Provenance: each value below was estimated by a machine-learned model emulating the named method, and none was calculated or measured. Some random noise has been added.

With ML-hybrid DFT (HSE06), the E$_{bind}$ (neutral pair from neutral constituents, positive means attraction) for a nearest-neighbor Cl$_\text{O}$–Au$_\text{i}$ pair in alpha-aluminum(III) oxide (R$\bar{3}$c, rhombohedral) is 2.70 eV.
Based on ML-hybrid DFT (HSE06), the binding energy (positive if they attract) (between neutral defects) for Hf on Si's site next to interstitial Al in ZrSiO4 (I41/amd) is estimated at about 1.6 eV.
The predicted E_bind (neutral defects, isolated defects minus complex) for Au_Zn-H_Se in cubic zinc selenide, using ML-hybrid DFT (HSE06), is 1.5 eV.
The table lists the ML-hybrid DFT (HSE06) binding energy of the complex (neutral defects, positive if bound) for the H interstitial adjacent to a substitutional Cd impurity at the Ga site in zinc-blende GaP (F-43m) as 2.4 eV.
Based on ML-hybrid DFT (HSE06), the pair binding energy for Hf substituting for Mo paired with one Cu atom adsorbed on the sheet at nearest-neighbour distance in 1L-MoSe2 (remark: all defects neutral) is estimated at about 1.6 eV.
With exchange and correlation described by ML-hybrid DFT (HSE06), the neutral complex binding energy for 1L-MoS2 with an added Zn atom on top of the layer sitting right next to a single P atom replacing S is 2.6 eV.
Entry for Cl_O–Se_O in bixbyite In2O3: ML-hybrid DFT (HSE06) binding energy Eb (neutral defects, positive = bound) = -0.1 eV.
